crystal; symmetry; method; R(650 nm) [%]
W₂Ir₅Pd; Amm2, No. 38; ML-r²SCAN; 57.7
Y2AlGa; Amm2; ML-r²SCAN; 48.9
Mg₂YCa₈; P4/mmm, No. 123; ML-r²SCAN; 73.4
CaIn₂Sb₂Pd₂Au₂; P4/nmm, No. 129; ML-r²SCAN+rVV10; 58.7
Y₃MgIn₂; P3̄m1, No. 164; ML-r²SCAN; 58.0
LaTi₃Al₃PdAu; P3̄m1, No. 164; ML-r²SCAN; 55.6
Nb₁₄V₂PAu₁₆C₇; P4/mmm, No. 123; ML-r²SCAN; 57.5
Ca₅GaAgAu; P4̄m2, No. 115; ML-r²SCAN; 71.5
EuGaSnPtRhAu; R3m, No. 160; ML-r²SCAN; 55.5
Mg₁₀MnGaPd₁₂; P4̄3m, No. 215; ML-r²SCAN; 68.6
Sr₂In₄ZnGa₃; P4̄m2, No. 115; ML-r²SCAN; 59.4
Ca₂Ga₂Cu₄Si₃Ni₂; Amm2, No. 38; ML-r²SCAN; 52.7